Calculated results with some random noise added

## germanium, Se_Ge-V_Ge pair in charge state -2
approximate HSE06 results
long-range migration barrier (in all three dimensions): 1.18 eV

## Ga2O3 in C2/m, interstitial calcium diffusion, β-phase, charge +2
approximate r2SCAN results
migration barrier (along [0 1 0]): 0.96 eV

## 2H-WSe2 in P63/mmc, nearest-neighbour configuration of a vacant W site and the W monovacancy
approximate HSE06 results
remark: v_W–v_W(-3) may not be converged
transition level above valence band (-2/-3): 1.21 eV

## 2H-MoS2 in P63/mmc, complex of substitutional Cl on the S sublattice and Re in place of one Mo atom
approximate HSE06 results
ε(+2/+1) measured down from the conduction band edge: 1.29 eV

## cubic InP in F-43m, nearest-neighbor pair of an O atom occupying a P site and Be at an In site
approximate HSE06 results
location of ε(+2/0) above the valence band edge: 0.53 eV

## La2O3, La-site Al with an adjacent La vacancy in the -3 charge state, hexagonal
approximate r2SCAN results
remark: The lowest form's or the saddle's largest moves, in the smaller cell and then in HSE06, add up to over 0.8 Å, so HSE06's value is less sure
activation energy for migration (within the (0 0 1) plane): 1.54 eV

## wurtzite GaN in P63mc, nearest-neighbour pair of the In_Ga substitutional defect and one P atom in place of a host N atom
approximate HSE06 results
stabilization energy of the pair in In_Ga(0) + P_N(0) → In_Ga–P_N(0): -0.41 eV

## monoclinic ZrO2, Nb replacing a Zr atom beside La at a Zr site
approximate HSE06 results
complex binding energy, La_Zr(-1) + Nb_Zr(-1) → La_Zr–Nb_Zr(-2): -0.55 eV

## alpha-Al2O3 in R-3c, V_Al vacancy next to an extra, interstitial H atom
approximate HSE06 results
remark: the host may rearrange around v_Al–H_i(+1)
transition level above valence band (+1/0): 1.09 eV

## diamond cubic Si, nearest-neighbour pair of a single In atom replacing Si and an interstitial Fe atom
approximate HSE06 results
transition level above valence band (+1/0): -0.07 eV

## cuprite Cu2O, Zn_Cu-H_i pair
approximate HSE06 results
neutral-state association energy: 0.65 eV

## α-quartz SiO2 in P3221, single K interstitial next to Ga occupying one Si site
approximate HSE06 results
remark: the host may rearrange around Ga_Si–K_i(-2); some electrons of Ga_Si–K_i(-2) may be the host's own
0/-2 level relative to the VBM: 7.1 eV